Estimated by a model fitted to DFT

the CrB4(001) (Pnnm)/Al(111) (Fm-3m) interface was studied in ML-predicted r2SCAN+rVV10, where its work of separation (WoS) equals 2.94 J m-2.

the Ti5Si3(10-11) (P6_3/mcm)/YGe(010) (Cmcm) interface was studied in ML-predicted r2SCAN+rVV10, where its work of separation (WoS) equals 2.52 J m-2.

Within ML-predicted r2SCAN+rVV10, the TaNi2(110) (I4/mmm)/AlP(111)A (F-43m) interface (remark: this method failed a lab check: work of separation) is found to have a work of separation (WoS) of 3.09 J m-2.

Within ML-predicted r2SCAN+rVV10, Pm-3m ScRh3(110) on P6/mmm CoSn(10-10) is found to have a work of separation (WoS) of 3.45 J m-2.